# Predictions of a model fitted to DFT (not calculations)

Task: estimate the ML-DFT (r2SCAN) result for F-doped hcp-Co at 600 K.
Answer: Gibbs energy of GB segregation -1.13 eV